Estimates for ideal, clean interfaces

Task: estimate the surrogate r2SCAN+rVV10 result for the tetragonal CrO2(110)/orthorhombic PtO2(010) interface (remark: this method failed a lab check: work of separation).
Answer: ideal work of separation 0.93 J/m^2

Q: What does surrogate r2SCAN+rVV10 give for a Cd(0001) coating on ε-TaN-structured TaN(10−11) (remark: this method has passed no lab check, and failed one on pairs that react)?
A: The ideal work of separation is 1.6 J/m^2.

Task: estimate the surrogate r2SCAN+rVV10 result for P63/mcm Zr5Ge3(10-10) on Pm-3m RuAl(110).
Answer: ideal work of separation 4.02 J/m^2

Q: What does surrogate r2SCAN+rVV10 give for the orthorhombic LaRh(010)/β-W(100) interface?
A: The ideal work of separation is 3.1 J/m^2.

Q: What does surrogate r2SCAN+rVV10 give for P63/mmc Ta4AlC3(0001) on P63/mcm Y5Ge3(0001)?
A: The ideal work of separation is 3.29 J/m^2.

Task: estimate the surrogate r2SCAN+rVV10 result for the cubic Ca(100)/β′-NbRu(111) interface.
Answer: ideal work of separation 2.94 J/m^2

Q: What does surrogate r2SCAN+rVV10 give for Fm-3m Pt(110) on P63/mmc Re(0001)?
A: The ideal work of separation is 4.61 J/m^2.

Task: estimate the surrogate r2SCAN+rVV10 result for the orthorhombic NbB(010)/orthorhombic Ag3Sn(001) interface.
Answer: ideal work of separation 3.22 J/m^2